Estimates, from a fitted model

For each compound: ML-estimated bandgap [eV]; ML-estimated mean atomic volume [Å³]
Ga₀.₅Sb₁.₅Se₀.₁₅ | 0.61, 28.6
AgAlSSe | 2.9, 22.3
FeGe₃Na₂Se₈ | 1.9, 26.1
Pb₀.₄Ca₀.₂₈₅Cd₀.₀₁₅Sr₀.₃MoO₄ | 3.5, 14.24
Eu₃Cu₀.₀₅Ag₁.₉₅Ge₂Se₈ | 2.0, 26.1
Ag₂CsP₃Se₆ | 2.1, 26.6
AsEuPZn₂ [No. 164] | 1.2, 21.2
BeBr₆Tl₄ | 3.4, 32.3
BrCa₂F₃ | 7.9, 16.69
Mg0.85Sr0.15ZnTe2 | 2.5, 30.7
ILaSe | 2.9, 34.1
Ti₀.₉₆Zr₀.₀₄O₂ | 3.2, 10.73
B₂MnO₆Pb₂ | 2.9, 12.95
Fe₃Rb₂Se₄ | 0.8, 26.0
Mg₀.₄Zn₀.₆O | 4.2, 11.85
InSe₀.₀₂Te₀.₉₈ | 0.35, 30.6
Ga₁.₆₅Cu₀.₁₄Se₂.₈₆ | 1.9, 24.5
B₃H₆O₄ | 7.8, 9.55
CaFH [No. 129] | 5.2, 13.26
Na₂.₈Cs₁.₂HgSe₄HO₀.₅ | 1.7, 27.1
Ag₃Dy₂RbSe₅ | 1.7, 25.6
Rb4Ba3Te5 | 3.2, 45.4
Ag₂Br₂H₁₂N₆O₃Sn₃ | 2.8, 12.62
MnPbS₅Sb₂ | 1.2, 23.4